Predictions of a model fitted to DFT for real and hypothetical materials:

BaSc2Si3O10 (P21/m) / ML-r2SCAN / single-crystal elastic constant C13: 79 GPa
Rb3MnH5 (I4/mcm) / ML-r2SCAN / single-crystal elastic constant C13: 6 GPa
ScZrTe (Cmcm, #63) / ML-r2SCAN / single-crystal elastic constant C13: 59 GPa
LiNd4Tl3AgPd3 (Cmc21, #36) / ML-r2SCAN / single-crystal elastic constant C13: 54 GPa